compound & space group & system & theory & remark & result \\
\hline
KSrRh3PtBi4 & P-1 & - & ML-r2SCAN+rVV10 & - & bulk elastic modulus 60 GPa \\
monoclinic rubidium trifluoromethanolate (RbCOF$_3$) & P2$_1$/c & - & ML-r²SCAN & - & ε$_{elec}$ from r2SCAN 2.0 \\
trigonal MnFe$_4$H$_4$OsBr$_8$ & P3 & - & ML-r2SCAN+U & - & heat of formation -0.5 eV/atom \\
amorphous Hf89Li11 oxynitride with 55% N & - & - & ML-r2SCAN with HSE06's shift & a learned potential made the glass; this method failed a lab check & predicted Tauc gap 3.2 eV \\
HfN(100)/1L PdSe$_2$ & - & - & ML-r2SCAN+rVV10 with HSE06 band edges & this method failed a lab check & Φ$_{Bn}$ 1.0 eV \\
tetragonal aluminium orthoborate (AlBO$_3$) & I$\bar{4}$m2 & - & ML-HSE06 & - & high-frequency dielectric constant 3.0 \\
Re deposited on O-terminated diamond(110) & - & - & ML-r2SCAN with HSE06 band edges & this method failed a lab check & Φ$_{Bn}$ 3.6 eV \\
orthorhombic CaCr$_6$InB$_{12}$C$_2$ & F222 & - & ML-r²SCAN & - & plasma frequency 1.6 eV \\
monoclinic In$_2$NpBr$_6$ & P2$_1$/c & - & ML-r2SCAN+U & - & average electron effective mass 21 mₑ \\
Cu4GeSi & C2/m & - & ML-r²SCAN & - & bulk elastic modulus 135 GPa \\
orthorhombic Au$_2$(SeO$_3$)$_2$(SeO$_4$) & Cmc2$_1$ & As atom occupying a Se lattice site (As$_{Se}$) & an ML model of the study of a defect (r2SCAN+rVV10, against HSE06's band edges, with one trapped carrier's self-interaction removed) & further charges may be stable & E$_f$(defect) at E$_F$ = (E$_V$ + E$_C$)/2 for the most favorable chemical potentials 1.6 eV \\
cubic Ga$_8$As$_7$P & F$\bar{4}$3m & P vacancy (V$_{P}$) & ML-r2SCAN+rVV10 with HSE06 band edges & further charges may be stable & transition level ε(+1/0) measured from the VBM 0.7 eV \\
La2RuPt & P4/mmm & - & ML-r²SCAN & - & heat of formation -0.6 eV/atom \\
orthorhombic BaPt$_4$GaAu & Cmmm & (511) facet & ML-r2SCAN+rVV10 & - & γ$_{surf}$ 1.4 J/m2 \\
orthorhombic Ba$_9$Ca$_4$Mg$_2$Ni$_2$Ag & Fmmm & - & ML-r²SCAN & - & predicted bandgap 0.0 eV \\
rhombohedral MgZn$_4$Te$_5$ & R3m & Te-on-Zn antisite (Te$_{Zn}$) & ML-r2SCAN+rVV10 with HSE06 band edges & further charges may be stable & transition level ε(+1/0) measured from the VBM 0.5 eV \\
NaBeCl3 & P-1 & - & ML-r2SCAN+rVV10 & - & average electron effective mass 0.4 mₑ \\
orthorhombic YScP$_2$O$_8$ & Pccm & - & ML-r²SCAN & without LO-TO splitting & ω$_{max}$(Γ) 1163 1/cm \\
amorphous Si54Sc21Sr20Ti5 oxynitride with 14% N & - & - & ML-r²SCAN & a learned potential made the glass & formation energy -2.9 eV/atom \\
Ba3InSe4Cl & I4/mcm & (312) surface & ML-r²SCAN & - & IP 5.2 eV \\
tetragonal KCaSb & P4/nmm & absolute temperature 300 K & ML-r2SCAN+rVV10 & - & isotopically pure κ$_{ph}$ 2.0 W m-1 K-1 \\
rhombohedral CsKTeSe$_4$ & R3 & - & ML-r2SCAN+rVV10 & - & valence-band hole effective mass 1.2 mₑ \\
Co(0001)/Y$_2$SiO$_5$(001) interface & - & - & ML-r2SCAN+rVV10 with HSE06 band edges & - & Φ$_{Bn}$ 3.2 eV \\
crystalline NbZr electrode on amorphous HfSiO$_4$ & - & - & ML-r²SCAN & a learned potential made the glass & unrelaxed work of adhesion 2.7 J/m2 \\